{"compound": "Na (110)/Mg-terminated KMgF3 (001) interface", "method": "ML-r2SCAN+rVV10 with HSE06 band edges", "electron barrier [eV]": 2.29}
{"compound": "Bi(0001) on YTaO4(010) (M′-fergusonite structure)", "method": "ML-r2SCAN+rVV10 with HSE06 band edges", "electron barrier [eV]": 1.34}
{"compound": "Al (111)/La2SiO5 (−101) interface", "method": "ML-r2SCAN+rVV10 with HSE06 band edges", "electron barrier [eV]": 2.04}
{"compound": "Ir(001) on GaPO4(01−12) (berlinite structure)", "method": "ML-r2SCAN+rVV10 with HSE06 band edges", "electron barrier [eV]": 2.81}
{"compound": "CuAu (101)/Mg2SiO4 (100) interface", "method": "ML-r2SCAN+rVV10 with HSE06 band edges", "electron barrier [eV]": 3.82}
{"compound": "Pb(001) on NaF(110) (rock salt structure)", "method": "ML-r2SCAN+rVV10 with HSE06 band edges", "electron barrier [eV]": 3.68}
{"compound": "Sn (100)/β-silicon nitride-structured Si3N4 (0001) interface", "method": "ML-r2SCAN+rVV10 with HSE06 band edges", "electron barrier [eV]": 3.84}
{"compound": "NiAl (110)/bixbyite-structured In2O3 (110) interface", "method": "ML-r2SCAN+rVV10 with HSE06 band edges", "electron barrier [eV]": -0.34}